Estimates for ideal, clean interfaces

| Compound | Theory | Work of separation [J m-2] |
|---|---|---|
| LiGa(110)/CuAl(11-2) | ML-r2SCAN+rVV10 | 2.03 |
| Ta2C(10-10)/ScPt(110) | ML-r2SCAN+rVV10 | 3.65 |
| Ni3S2(01-12)/LaCu2(10-11) | ML-r2SCAN+rVV10 | 2.79 |
| Fm-3m Co(111) on Cmcm NbB(001) | ML-r2SCAN+rVV10 | 4.26 |